# Output of a DFT surrogate (not calculations)

Calculations on Cmcm La3TaO7(100) on R3m InSe(0001) with ML-r2SCAN+rVV10 with HSE06 band edges yield a valence offset (film less substrate) of 0.61 eV.
With ML-r2SCAN+rVV10 with HSE06 band edges, we obtain for the AlN(11-20)/WS2(0001) heterointerface a valence offset (film less substrate) of -1.20 eV.
With ML-r2SCAN+rVV10 with HSE06 band edges, we obtain for Pm-3m Sr3BiN(110) on P-3m1 BaMg2As2(0001) a valence offset (film less substrate) of 0.96 eV.
Calculations on Pnma MoO3(100) on I-42d CuGaSe2(110) with ML-r2SCAN+rVV10 with HSE06 band edges yield a valence offset (film less substrate) of -2.60 eV.
With ML-r2SCAN+rVV10 with HSE06 band edges, we obtain for the RuS2(100)/La2TiO5(100) heterointerface, coincidence cell 3 a valence offset (film less substrate) of 1.39 eV.
With ML-r2SCAN+rVV10 with HSE06 band edges, we obtain for the Li3NbO4(110)/Si(111) heterointerface, coincidence cell 4 a valence offset (film less substrate) of -4.01 eV.
Calculations on the LiI(110)/BeTe(110) heterointerface with ML-r2SCAN+rVV10 with HSE06 band edges yield a valence offset (film less substrate) of -1.67 eV.
Calculations on the SrO(100)/rhombohedral MoS2(0001) heterointerface with ML-r2SCAN+rVV10 with HSE06 band edges yield a valence offset (film less substrate) of 0.09 eV.
Calculations on the BiGaO3(001)/hexagonal Si3N4(10-10) heterointerface with ML-r2SCAN+rVV10 with HSE06 band edges yield a valence offset (film less substrate) of -0.32 eV.
With ML-r2SCAN+rVV10 with HSE06 band edges, we obtain for P63/mmc MoS2(0001) on I-42d AgGaS2(101) a valence offset (film less substrate) of 0.24 eV.
Calculations on the AlN(10-10)/ZnAl2O4(111) heterointerface with ML-r2SCAN+rVV10 with HSE06 band edges yield a valence offset (film less substrate) of 1.26 eV.
Calculations on the InGaN2(110) [wurtzite (10-10)]/Sb2S3(100) heterointerface with ML-r2SCAN+rVV10 with HSE06 band edges yield a valence offset (film less substrate) of -0.60 eV.
Calculations on the BeO(10-10)/SnSe(010) (Cmcm) heterointerface with ML-r2SCAN+rVV10 with HSE06 band edges yield a valence offset (film less substrate) of -4.24 eV.
With ML-r2SCAN+rVV10 with HSE06 band edges, we obtain for the BeSe(110)/GeSb2Te4(0001) heterointerface a valence offset (film less substrate) of -1.70 eV.
With ML-r2SCAN+rVV10 with HSE06 band edges, we obtain for the GeS(001)/Sr3Ti2O7(001) heterointerface a valence offset (film less substrate) of 1.71 eV.
Calculations on the RuSi(100)/Ca4Sb2O(001) heterointerface with ML-r2SCAN+rVV10 with HSE06 band edges yield a valence offset (film less substrate) of 0.17 eV.
With ML-r2SCAN+rVV10 with HSE06 band edges, we obtain for Pbcm CaNb2O4(011) on R-3m Sb2Te3(0001) a valence offset (film less substrate) of 0.20 eV.
With ML-r2SCAN+rVV10 with HSE06 band edges, we obtain for the Hf2N2S(01-11)/SrMg2As2(10-11) heterointerface a valence offset (film less substrate) of -0.68 eV.
With ML-r2SCAN+rVV10 with HSE06 band edges, we obtain for the MgO(100)/ZnP2(001) heterointerface a valence offset (film less substrate) of -1.95 eV.
With ML-r2SCAN+rVV10 with HSE06 band edges, we obtain for the Ta2O5(111)/6H SiC(0001)B heterointerface a valence offset (film less substrate) of -2.29 eV.
With ML-r2SCAN+rVV10 with HSE06 band edges, we obtain for the Ge2ON2(100)/CuBS2(101) heterointerface a valence offset (film less substrate) of -1.90 eV.
Calculations on the KSnAs(10-10)/SrY2O4(100) heterointerface, coincidence cell 2 with ML-r2SCAN+rVV10 with HSE06 band edges yield a valence offset (film less substrate) of 3.10 eV.
Calculations on the Cs2PbCl6(100)/trigonal SiO2(01-11) heterointerface with ML-r2SCAN+rVV10 with HSE06 band edges yield a valence offset (film less substrate) of 2.47 eV.
With ML-r2SCAN+rVV10 with HSE06 band edges, we obtain for the Y2SiO5(11-1)/LiCl(100) heterointerface a valence offset (film less substrate) of 0.18 eV.
With ML-r2SCAN+rVV10 with HSE06 band edges, we obtain for the tetragonal BaTiO3(100)/CaF2(110) heterointerface, coincidence cell 2 a valence offset (film less substrate) of 2.85 eV.
Calculations on P213 RuSi(110) on Fm-3m CaTe(100) with ML-r2SCAN+rVV10 with HSE06 band edges yield a valence offset (film less substrate) of 0.79 eV.
Calculations on the hexagonal BN(0001)/AlSb(110) heterointerface with ML-r2SCAN+rVV10 with HSE06 band edges yield a valence offset (film less substrate) of -1.94 eV.
Calculations on P63/mmc YSF(10-10) on R3m InSe(0001), fit 2 with ML-r2SCAN+rVV10 with HSE06 band edges yield a valence offset (film less substrate) of -1.46 eV.
Calculations on the PbSe(100)/Ba3V2O8(0001) heterointerface with ML-r2SCAN+rVV10 with HSE06 band edges yield a valence offset (film less substrate) of 2.71 eV.
With ML-r2SCAN+rVV10 with HSE06 band edges, we obtain for the PbTi3O7(001)/K2S3(010) heterointerface a valence offset (film less substrate) of -1.33 eV.
With ML-r2SCAN+rVV10 with HSE06 band edges, we obtain for the Dy2O3(110)/tetragonal BaTiO3(110) heterointerface (remark: 4f levels left out) a valence offset (film less substrate) of -0.09 eV.
With ML-r2SCAN+rVV10 with HSE06 band edges, we obtain for the BaO(100)/MgGeP2(001) heterointerface a valence offset (film less substrate) of -1.21 eV.